rhombohedral IrRh$_{3}$Na$_{4}$Te$_{8}$ (R-3m, #166)
functional: ML-DFT-r2SCAN
electron mass (in the ab plane): 0.31 m_e

hexagonal Sc$_{3}$Sr$_{5}$O$_{12}$Cl (P6$_{3}$/m, #176)
functional: ML-DFT-r2SCAN
electron mass (in the ab plane): 3.6 m_e

hexagonal AuBiF$_{6}$ (P-62m, #189)
functional: ML-r2SCAN+U
electron mass (in the ab plane): 7.0 m_e

trigonal In$_{3}$ZnLiSe$_{6}$ (P3m1, #156)
functional: ML-DFT-r2SCAN
electron mass (in the ab plane): 0.125 m_e

tetragonal S$_{8}$AgY$_{5}$ (I-4, #82)
functional: ML-r2SCAN+rVV10
electron mass (in the ab plane): 0.94 m_e

trigonal ThLiKF$_{6}$ (P-3, #147)
functional: ML-DFT-r2SCAN
electron mass (in the ab plane): 33 m_e

tetragonal TiLi$_{4}$O$_{5}$ (I4/m, #87)
functional: ML-r2SCAN+U
electron mass (in the ab plane): 3.2 m_e

Ca3Y4O9 (R3)
functional: ML-DFT-r2SCAN
electron mass (in the ab plane): 0.59 m_e